Approximate values: calculated results with some random noise added.

Using approximate r2SCAN+rVV10 with HSE06 band edges, we find that the conduction band step from MoO3 to In2Se3-oct for 1L-In2Se3-oct/1L-MoO3 (remark: unreliable, as it has next to no gap) is 1.41 eV.
Here the valence band step from In0.125Ga0.875As0.75P0.25 to Al0.375Ga0.625As for Al0.375Ga0.625As/In0.125Ga0.875As0.75P0.25 on AlAs(110) is given by approximate HSE06 + spin-orbit coupling as -0.3 eV.
The approximate r2SCAN with HSE06 band edges value of the Ec − EF at the interface for a TiSi2/Ge(100) Schottky contact is -0.01 eV.
The approximate DFT-HSE06 (0/2+) charge transition level above the VBM for a vacancy of F next to interstitial H in CaF2 (Fm-3m) (remark: the atom fills the vacancy) is about 4.4 eV.
With approximate DFT-HSE06, the binding energy Eb ((Mg_Al-Zn_Al) (q = +1) formed from Mg_Al (q = 0) + Zn_Al (q = +1), positive = bound) for Mg on Al's site next to Zn on Al's site in alpha-Al2O3 (R-3c) is about 0.0 eV.
Note on the zirconium–carbon complex (ZrAl–CO) in sapphire (alumina) (remark: C_O–Zr_Al(+4) may not be converged; the host may rearrange around C_O–Zr_Al(+4)): (3+/4+) charge transition level below the CBM with approximate DFT-HSE06 is 6.4 eV.
In the case of K0.5Ag0.5NbO3/KNbO3 on a (001) SrTiO3 substrate, the valence band step from KNbO3 to K0.5Ag0.5NbO3 from approximate dielectric-dependent hybrid + spin-orbit coupling is about 0.62 eV.
According to approximate DFT-r2SCAN, the dopant energy in bulk Al0.25Ga0.75N relative to bulk GaN for Se in place of N at the interface of Al0.25Ga0.75N on GaN(0001) (2.85×10¹⁴ per cm²) equals 0.18 eV.
Evaluating the conduction band step from In2Se3-oct to BiOI for BiOI on In2Se3-oct with approximate r2SCAN+rVV10 with HSE06 band edges gives about 0.6 eV.
